Estimated by a model fitted to DFT

When the As_N-Ba_Ga complex in wurtzite GaN is calculated with surrogate HSE06, the reaction energy gain for As_N(0) + Ba_Ga(-1) → As_N–Ba_Ga(-1) is -0.19 eV. When the Te_Ge-Cr_i pair in germanium is calculated with ML-HSE06, the neutral-state association energy is 0.49 eV. When Al on Ga's site next to Mo on Ga's site in β-Ga2O3 (C2/m) is calculated with ML-predicted HSE06, the binding energy in the neutral charge state is -0.01 eV. When interstitial N directly beside Ni at an interstitial site in zinc-blende GaAs is calculated with ML-estimated HSE06 (remark: shallow levels aren't counted), the transition level above valence band (0/-1) is 0.69 eV. When a nearest-neighbor pair of niobium substituting for hafnium and fluorine substituting for oxygen in baddeleyite-type HfO2 is calculated with ML-HSE06 (remark: shallow levels aren't counted), the +1/0 thermodynamic level (from VBM) is 4.12 eV. When a complex of interstitial Cu and the V_Ga defect at nearest-neighbour separation in zinc-blende GaSb is calculated with ML-predicted HSE06 (remark: shallow levels aren't counted), the ε(-1/-2) measured down from the conduction band edge is 0.6 eV. We ran surrogate HSE06 on Hf on Zn's site next to interstitial F in wurtzite ZnO and found that its binding energy (positive if they attract) (between neutral defects) is 3.21 eV. When Sc on Si's site next to interstitial F in α-quartz SiO2 is calculated with ML-predicted HSE06, the defect-pair binding energy for Sc_Si(0) + F_i(0) → Sc_Si–F_i(0) is 1.67 eV. We ran ML-HSE06 on a Na_Ga substitution paired with a Si atom occupying a Ga site in zinc-blende GaP and found that its binding energy at E_F = mid-gap is 0.82 eV. We ran surrogate HSE06 on one Sr atom in place of a host Al atom paired with W occupying one Al site at nearest-neighbour distance in θ-Al2O3 and found that its defect-pair binding energy for Sr_Al(-1) + W_Al(0) → Sr_Al–W_Al(-1) is 0.18 eV. When Ca occupying one C site adjacent to substitutional Ga on the C site in diamond (C) is calculated with ML-estimated HSE06, the binding energy evaluated at the valence band's top is 4.79 eV. When Zr substituting for Si paired with F occupying one C site at nearest-neighbour distance in 4H-SiC is calculated with ML-predicted HSE06, the stabilization energy of the pair in F_C(+2) + Zr_Si(0) → F_C–Zr_Si(+2) is 1.26 eV. We ran ML-predicted HSE06 on Si occupying one Mo site paired with C occupying one S site at nearest-neighbour distance in bulk 2H-MoS2 (remark: shallow levels aren't counted) and found that its -1/-2 level relative to the VBM is 0.95 eV. When the Hf_Si-V_N pair in sinoite (Si2N2O) is calculated with ML-HSE06, the neutral complex dissociation energy is 1.33 eV. We ran ML-HSE06 on a nearest-neighbor pair of substitutional S on the O sublattice and a P_O substitution in hafnon, HfSiO4 and found that its binding energy (positive if they attract) (P_O(+5) + S_O(0) → P_O–S_O(+5)) is 1.64 eV. When an O vacancy beside S at an O site in tetragonal rutile SnO2 is calculated with estimated HSE06, the binding energy for all-neutral constituents is 0.32 eV. We ran ML-estimated HSE06 on the Li_Zr-S_O pair in HfZrO4 (Pc) (an ordered alloy) (remark: shallow levels aren't counted) and found that its +5/+3 level relative to the VBM is 1.32 eV. We ran ML-estimated HSE06 on a tin atom occupying an aluminum site paired with an extra, interstitial hydrogen atom in wurtzite AlN (remark: shallow levels aren't counted) and found that its 0/-2 thermodynamic level (from VBM) is 5.11 eV. When substitutional B on the Si site next to the vanadium interstitial in beta-Si3N4 is calculated with estimated HSE06, the binding energy (positive if they attract) (B_Si(-1) + vanadium_i(0) → B_Si–vanadium_i(-1)) is 0.59 eV. We ran estimated HSE06 on the Zr_Ge-V_O pair in rutile GeO2 and found that its pair binding energy at total charge +2 is 0.05 eV. When a selenium atom at an interstitial site beside interstitial carbon in 2H-WSe2 is calculated with ML-HSE06, the binding energy for C_i(0) + Se_i(0) → C_i–Se_i(0) is 0.83 eV. When B at a site normally held by Si and substitutional Ba on the Si site on neighbouring sites in zinc-blende SiGe (an ordered alloy) is calculated with estimated HSE06, the binding energy (positive if they attract) (between neutral defects) is 0.76 eV. We ran ML-estimated HSE06 on Cu on Ce's site next to interstitial Be in ceria (CeO2) and found that its complex binding energy for total charge +1 is 1.46 eV. When Ru_int^+2 in zinc-blende InP is calculated with estimated r2SCAN, the long-range migration barrier is 1.34 eV. We ran estimated r2SCAN on interstitial gold diffusion in YOF (R-3m) (rhombohedral, charge +1) and found that its migration energy is 1.39 eV. When the +2 state of Cu_int in Sc2O3 (Ia-3) (bixbyite) is calculated with estimated r2SCAN, the migration barrier is 1.08 eV. When Ni_int^+1 in bixbyite In2O3 is calculated with ML-estimated r2SCAN, the energy barrier for diffusion (excluding formation) is 0.58 eV. We ran ML-estimated HSE06 on the Fe_Y-Te_O pair in C-type Y2O3 and found that its energy gain upon Fe_Y(0) + Te_O(0) → Fe_Y–Te_O(0) is 1.39 eV. We ran ML-predicted HSE06 on the Ca_F substitutional defect in the first coordination shell of Ti at a site normally held by Ca in cubic CaF2 (remark: shallow levels aren't counted) and found that its transition level above valence band (+1/0) is 6.04 eV. We ran ML-estimated HSE06 on the S_O substitutional defect next to the As_O substitutional defect in hexagonal La2O3 (remark: shallow levels aren't counted) and found that its ε(+3/+1) − E_V is 2.25 eV. We ran ML-estimated r2SCAN on interstitial Ag carrying total charge +2 in zinc-blende ZnTe and found that its rate-limiting migration barrier is 0.35 eV. We ran ML-predicted r2SCAN on migration of interstitial antimony in LaAlO3 (R-3c) (rhombohedral, charge +3) and found that its activation energy for migration is 1.71 eV.